# A fitted model's guesses

tetragonal PdKSb (P4/nmm, no. 129), (001) face by ML-r²SCAN => work function 1.82 eV
amorphous I72Sn15W13 oxide by ML-r2SCAN+rVV10 (remark: a learned potential made the glass) => density 5.70 g/cm³
rhombohedral C13H14FNO3 (R-3m, no. 166) by ML-r2SCAN+rVV10 => hole mass 9.1 m_e
rhombohedral Fe3V4Ta2C3 (R-3m, no. 166) by ML-r²SCAN => formation energy -0.38 eV per atom
amorphous SiO2/HfO2 stack with an oxide layer whose cations are 50% silver and 50% magnesium by ML-r²SCAN (remark: a learned potential made the glass; this method failed a lab check; the HfO2 is largely crystalline) => threshold shift -0.789 V
monoclinic Bi2SnCs5P (P21/c, no. 14), Ba_Cs by an ML model of the study of a defect (r2SCAN+rVV10, against HSE06's band edges) (remark: further charges may be stable) => defect's formation energy in mid-gap, under the growth that favours it 0.39 eV
Ac5Bi3 (P-6m2) by ML-r2SCAN+rVV10 => plasma frequency 2.09 eV
interface of In0.5625Al0.4375As0.625P0.375 with Al0.5Ga0.5As0.4375Sb0.5625 grown on GaAs(110) by ML-HSE06+SOC (remark: this method failed a lab check) => hole barrier from the first layer into the second -0.75 eV